Estimates, from a fitted model

# ML-estimated elastic constant C11 [GPa]; ML-estimated energy of formation [eV atom⁻¹]; ML-estimated atomic volume [Å³]; ML-estimated Debye temperature [K]
MoScV is 173 -0.07 17.58 300
La9RePt14 is 156 -1.01 21.4 180
AgSnPWO4 is 114 -1.63 14.83 250
LuSiNi2B2 is 289 -0.61 11.57 420
Mg2Sn0.9In0.1 is 79 -0.24 25.4 320
Rb3VZn3AgF15 is 70 -2.72 14.87 280
Ta2Mn is 333 -0.11 15.92 310
MoPdV is 342 -0.13 14.58 360
Rb5Mn2CdF15 is 53 -2.84 16.17 240
Al2Fe is 262 -0.30 13.07 600
Ni3Sb5.93Te1.07 is 143 -0.23 21.6 250
Pt0.24Rh0.76 is 395 -0.02 14.04 420
KLiO4W is 52 -2.38 16.67 250
Rb2ZnF4 is 81 -2.91 16.98 280
Fe2ZnSi2 is 288 -0.29 12.46 530
YFe2B2C is 315 -0.45 10.98 550
Sn4Pb is 62 -0.03 28.6 150
Rb3FeAs3PO10 is 66 -1.92 17.38 270
BeAl3H11 is 34.4 -0.03 11.01 550
YCo2Sc2C (space group I4/mmm) is 178 -0.45 16.96 360
P0.49V0.51 is 219 -0.86 13.51 610
V0.78Ni0.22 is 301 -0.14 13.14 470
Sc0.07Al0.93N is 345 -1.66 10.70 900
Ni0.33Fe0.67 is 142 -0.01 12.04 380